Estimates, from a fitted model

Columns: ML-estimated band gap [electron-volts]; ML-estimated polycrystalline bulk modulus [GPa]; ML-estimated room-temperature thermal conductivity [W/(m K)]; ML-estimated Debye temperature [K]
Cs3InAs2 = 1.11 15.3 0.63 119
CsPbCN0.1O3F0.9 = 4.01 33.2 0.65 201
Cl12Cs4CuIn2 = 2.44 16.4 0.64 151
Cu2ZnSn0.8Ge0.2S4 (I-4) = 1.58 73 3.9 314
GaTeRu = 0.73 83 5.6 267
NiCs2P2O7 = 4.66 41.4 2.0 310
Sr2SmNbO6 = 3.86 135 2.0 428
O0.05Te0.95 = 0.41 20.5 1.3 151
LiY9S14 = 2.74 74 1.9 327
In6Cd4Tb9RbSe27 = 1.93 47.3 1.0 197
AsGeRu = 0.57 150 6.3 376
CuIn3As2Se2 = 0.59 56 4.3 233
CoBa3S4Cl = 1.99 41.5 0.9 238
BaHgSe1.9O0.1 = 1.53 37.5 0.41 163
MnNa2Ge2O6 (I4/mcm, no. 140) = 3.36 69 2.9 384
Ga1.8Sb0.2Se0.15 = 0.82 54 10 244